amorphous SiO2/HfO2 with a mixed-oxide dipole layer (50% B, 50% Eu)
functional: ML-r2SCAN
remark: a learned potential made the glass; this method failed a lab check; the HfO2 is largely crystalline
threshold-voltage change (ΔV_TH): -0.340 V

amorphous SiO2/HfO2 with a mixed-oxide dipole layer (75% Rb, 25% Ba)
functional: ML-r2SCAN
remark: a learned potential made the glass; this method failed a lab check; the HfO2 is largely crystalline
threshold-voltage change (ΔV_TH): -2.050 V

amorphous SiO2/HfO2 with a mixed-oxide dipole layer (75% C, 25% Ge)
functional: ML-r2SCAN
remark: a learned potential made the glass; this method failed a lab check; the HfO2 is largely crystalline
threshold-voltage change (ΔV_TH): -0.465 V

amorphous SiO2/HfO2 with a mixed-oxide dipole layer (75% Ca, 25% Zr)
functional: ML-r2SCAN
remark: a learned potential made the glass; this method failed a lab check; the HfO2 is largely crystalline
threshold-voltage change (ΔV_TH): -0.691 V

amorphous SiO2/HfO2 with a mixed-oxide dipole layer (75% La, 25% Ac)
functional: ML-r2SCAN
remark: a learned potential made the glass; this method failed a lab check; the HfO2 is largely crystalline
threshold-voltage change (ΔV_TH): -0.637 V

amorphous SiO2/HfO2 with a mixed-oxide dipole layer (75% Gd, 25% Pr)
functional: ML-r2SCAN
remark: a learned potential made the glass; this method failed a lab check; the HfO2 is largely crystalline
threshold-voltage change (ΔV_TH): -0.496 V

amorphous SiO2/HfO2 with an oxide layer of 50% Ga and 50% Ba
functional: ML-r2SCAN
remark: a learned potential made the glass; this method failed a lab check; the HfO2 is largely crystalline
threshold-voltage change (ΔV_TH): -0.750 V

amorphous SiO2/HfO2 with an oxide layer of 75% W and 25% Hg
functional: ML-r2SCAN
remark: a learned potential made the glass; this method failed a lab check; the HfO2 is largely crystalline
threshold-voltage change (ΔV_TH): -0.538 V